Estimated by a model fitted to DFT

[ML-r²SCAN+rVV10] Sr2Sn(100) covered by Nb5N6(10-10) (remark: this method failed a lab check: work of separation): work of separation = 2.42 J/m²
[ML-r²SCAN+rVV10] orthorhombic perovskite BaTiO3(010) covered by Au(110) (remark: this method failed a lab check: work of separation): work of separation = 0.93 J/m²
[ML-r²SCAN+rVV10] Fd-3m ZrW2(100) on R-3m Sb(0001): work of separation = 2.82 J/m²
[ML-r²SCAN+rVV10] Ti5Te4(100) covered by V2C(110): work of separation = 2.26 J/m²
[ML-r²SCAN+rVV10] SrBi2O4(100) covered by BaBiO3(10-1): work of separation = 0.52 J/m²
[ML-r²SCAN+rVV10] NdGa2(0001) covered by Pd4S(001): work of separation = 3.85 J/m²
[ML-r²SCAN+rVV10] Fm-3m Co2FeAl(100) on Fm-3m TaN(100): work of separation = 3.05 J/m²
[ML-r²SCAN+rVV10] Sr2Ge(001) covered by ZnO(10-10): work of separation = 1.6 J/m²
[ML-r²SCAN+rVV10] Pt(100) covered by YAg(100): work of separation = 5.38 J/m²
[ML-r²SCAN+rVV10] Sr3SiO(100) covered by YRh2(110) (remark: this method failed a lab check: work of separation): work of separation = 2.2 J/m²
[ML-r²SCAN+rVV10] Pm-3m LaSn3(100) on Cmcm CrB(111): work of separation = 2.37 J/m²
[ML-r²SCAN+rVV10] Sr3P2O8(01-12) covered by Cu(111) (remark: this method failed a lab check: work of separation): work of separation = 0.73 J/m²
[ML-r²SCAN+rVV10] P4/mmm TiAl(110) on P-4m2 AlInP2(112) [zincblende (110)] (remark: this method failed a lab check: work of separation): work of separation = 1.88 J/m²
[ML-r²SCAN+rVV10] I4/mmm TaNi2(001) on F-43m YNiSb(100) (remark: this method failed a lab check: work of separation): work of separation = 3 J/m²
[ML-r²SCAN+rVV10] AuI(001) covered by Ag2SeO4(001): work of separation = 0.3 J/m²
[ML-r²SCAN+rVV10] AlAsO4(0001) covered by K2S(111): work of separation = 1.05 J/m²
[ML-r²SCAN+rVV10] MgBr2(0001) covered by Ti5Se4(110) (remark: this method failed a lab check: work of separation): work of separation = 0.29 J/m²
[ML-r²SCAN+rVV10] Bi2TeO6(010) covered by NbIr3(100) (remark: this method failed a lab check: work of separation): work of separation = 3.17 J/m²
[ML-r²SCAN+rVV10] Pt(111) covered by Y2BiO2(001): work of separation = 3.89 J/m²
[ML-r²SCAN+rVV10] β-Co(100) covered by β-MoTe2(001): work of separation = 1.37 J/m²
[ML-r²SCAN+rVV10] TiO2(112) (I4_1/amd) covered by Ga(001) (remark: this method failed a lab check: work of separation): work of separation = 0.47 J/m²
[ML-r²SCAN+rVV10] Pnma Ni2Si(001) on Cmcm ZrSi2(001): work of separation = 3.76 J/m²
[ML-r²SCAN+rVV10] SiC(100) (F-43m) covered by BaAgP(10-10): work of separation = 2.85 J/m²
[ML-r²SCAN+rVV10] GeSe(100) covered by ZrCoBi(110): work of separation = 1.15 J/m²